Estimated by a model fitted to DFT

[estimated HSE06] m-HfO2, Sr_Hf substitution next to a tellurium atom occupying an oxygen site (remark: shallow levels aren't counted): thermodynamic charge transition level (+4/+2) from the valence band = 1.52 eV